tetragonal ZrS(001) on a tetragonal Cu2CdGeTe4(001) substrate
functional: ML-r2SCAN+rVV10 with HSE06 band edges
remark: this method failed a lab check
electron Schottky barrier: 0.0 eV

cubic PtAl(100) on a cubic NiO(100) substrate
functional: ML-r2SCAN+rVV10 with HSE06 band edges
remark: this method failed a lab check
electron Schottky barrier: 2.4 eV

cubic ScPt3(110) on an orthorhombic Ca2Ge(011) substrate
functional: ML-r2SCAN+rVV10 with HSE06 band edges
remark: this method failed a lab check
electron Schottky barrier: 0.7 eV

tetragonal Y2BiO2(101) on a cubic LiAlGe(100) substrate
functional: ML-r2SCAN+rVV10 with HSE06 band edges
remark: this method failed a lab check
electron Schottky barrier: 0.5 eV

orthorhombic IrGe(011) on a cubic ZnSe(110) substrate
functional: ML-r2SCAN+rVV10 with HSE06 band edges
remark: this method failed a lab check
electron Schottky barrier: 1.1 eV

cubic CoAl(100) on a tetragonal AgInS2(101) substrate
functional: ML-r2SCAN+rVV10 with HSE06 band edges
remark: this method failed a lab check
electron Schottky barrier: 0.2 eV

cubic Ta(100) on a tetragonal PbTiO3(100) substrate
functional: ML-r2SCAN+rVV10 with HSE06 band edges
remark: this method failed a lab check
electron Schottky barrier: 0.3 eV

I-4 Ni3P(100) on P-4m2 InGaP2(112) [zincblende (110)]
functional: ML-r2SCAN+rVV10 with HSE06 band edges
remark: this method failed a lab check
electron Schottky barrier: 0.9 eV